Calculated results with some random noise added

| formula | space group | system | theory | remark | result |
|---|---|---|---|---|---|
| 3C-SiC | - | migration of the bromine interstitial, 1+ charge state | approximate DFT (r2SCAN) | r2SCAN's barrier changed by -0.31 eV from the smaller supercell to the larger, so it may not be converged in the cell's size; In r2SCAN a form with the displaced host atom further from the guest, or the host further rearranged, lies up to 0.4 eV below the lowest compact form | migration barrier (in all three dimensions) 0.79 eV |
| baddeleyite-type HfO2 | - | complex of an oxygen interstitial and niobium at the hafnium position | approximate hybrid DFT (HSE06) | the host may rearrange around Nb_Hf–O_i(-3) | binding energy (positive if they attract) (Nb_Hf(-1) + O_i(-2) → Nb_Hf–O_i(-3)) 0 eV |
| C | Fd-3m | Se migration by the vacancy mechanism, diamond-cubic, on C's site, paired with a vacancy of C, charge 0 | approximate DFT (r2SCAN) | r2SCAN's barrier changed by +0.40 eV from the smaller supercell to the larger, so it may not be converged in the cell's size; The program warned of excitonic_instability at the lowest form or on the highest hop, so an electronic state may not be the lowest; At the highest saddle the closed shell isn't the lowest electronic state | migration barrier (in all three dimensions) 9.15 eV |
| GaN | P63mc | Ge migration by the vacancy mechanism, wurtzite, on Ga's site, paired with a vacancy of Ga, charge -2 | approximate DFT (r2SCAN) | - | migration barrier (within the (0 0 1) plane) 2.73 eV |
| α-quartz SiO2 | - | magnesium at the silicon position | approximate hybrid DFT (HSE06) | - | transition level above valence band (-1/-2) 2.89 eV |
| alpha-Al2O3 | R-3c | Ca on Al's site next to Ge on Al's site | approximate hybrid DFT (HSE06) | some electrons of Ca_Al–Ge_Al(-3) may be the host's own | transition level above valence band (-2/-3) 7.48 eV |
| HfSiO4 | I41/amd | Al on Si's site next to interstitial H | approximate hybrid DFT (HSE06) | - | binding energy (positive if they attract) (between neutral defects) 7.1 eV |
| rhombohedral YOF | - | migration of the tin interstitial, neutral charge state | approximate DFT (r2SCAN) | The r2SCAN search in the smaller supercell gave a path whose top lies 0.5 eV above this path's highest saddle in that same cell; In r2SCAN another form that isn't compact lies up to 0.6 eV below the one that the barrier counts from; In r2SCAN the search met a form with two or more host atoms on other elements' sites, 2.4 eV under the path's top; The lowest form's or the saddle's largest moves, in the smaller cell and then in HSE06, add up to over 0.8 Å, so HSE06's value is less sure | migration barrier (within the (0 0 1) plane) 0.76 eV |
| AlN | - | complex of a missing aluminum atom and germanium at the aluminum position | approximate hybrid DFT (HSE06) | - | transition level below conduction band (+2/+1) 5.35 eV |
| β-Ga2O3 | - | complex of zirconium at the gallium position and indium at the gallium position | approximate hybrid DFT (HSE06) | - | binding energy (positive if they attract) (between neutral defects) -0.7 eV |
| GaAs | - | complex of selenium at the arsenic position and a gallium antisite on the arsenic site | approximate hybrid DFT (HSE06) | - | binding energy (positive if they attract) (Ga_As(-1) + Se_As(+1) → Ga_As–Se_As(0)) 0.32 eV |
| monoclinic ZrO2 | P21/c | Nb on Zr's site next to Sr on Zr's site | approximate hybrid DFT (HSE06) | - | binding energy (positive if they attract) (Fermi level at mid-gap) 0.9 eV |